{"compound": "BeCl20F2Li20(131)", "space_group": "Fdd2", "method": "ML-r2SCAN+rVV10", "ionization energy [eV]": 7.15}